Estimates, from a fitted model

Columns: ML-estimated forbidden gap [eV]; ML-estimated volume per atom [Å³]
Ti0.98Ru0.02O2: 3.1 10.68
Li2CdIn4Se4Te4: 1.6 29.7
Rb2ZrAg2Te4: 1.7 34.0
BaGa₂Si₀.₁₅Ge₀.₈₅Se₆: 2.4 26.6
Hg₂Ag₂S₃O₁₂: 3.4 13.38
cubic Sn₀.₃₄Ca₀.₆₆Se (Fm-3m): 1.7 26.8
Mn0.96Fe0.04Te: 1.6 26.3
Ga₂ScLuO₆: 4.8 11.67
SnZnSrSe₄: 2.1 28.2
KCu₀.₃Ag₀.₇SnSe₃: 1.5 28.6
GaMg₂CaN₃: 2.9 12.95
ZrVO4: 1.9 10.71
MnYS₃: 1.3 20.2
Cu₂GePdS₄: 1.4 18.64
Ga₂GeTe: 1.0 26.2
Eu₁.₄Ca₀.₆CN₂Cl₂: 2.9 19.51
Sr2ScRuC6: 1.1 14.54
K₄Zr₃S₁₅: 2.4 24.5
RbTm₀.₀₈Sb₁.₉₂PS₁₀: 2.2 26.3
Bi₂NaP₃O₁₁: 4.0 13.37
AsCrS₄: 1.2 20.6
Ag₀.₃Tl₀.₇BiSeS: 0.50 26.7
Ni₂CdS₄: 0.76 17.42
Sc₀.₉₆Y₀.₀₄CuCa₀.₀₁O₂: 3.9 12.96